## Cu with Tc in solid solution (550 K)
ML-r2SCAN meta-GGA results
free energy of segregation to grain boundaries: -0.3 eV

## ScSnF₇ in P2₁/c, No. 14, (1 0 1̄) slab, from the bulk band edges
ML-HSE06 hybrid DFT results
ionization potential: 12.1 eV

## amorphous SiO₂–HfO₂ dielectric stack incorporating a layer of Sn–Zr–O with cation fractions of 50% Sn and 50% Zr
ML-r2SCAN meta-GGA results
remark: a learned potential made the glass; this method failed a lab check; the HfO2 is largely crystalline
threshold shift: -0.10 V

## Ag₂Te₃ in Fdd2, No. 43, P_Ag
ML-r2SCAN with HSE06 band edges results
remark: further charges may be stable
transition level above valence band (+1/0): 0.3 eV